Crystal & Method & Interface energy per unit area [J m-2] \\
\hline
Ca$_{2}$N/InAs(001) & ML-DFT (r2SCAN) & -0.98 \\
MoAl$_{5}$/InGaP$_{2}$(110) & ML-DFT (r2SCAN) & 0.97 \\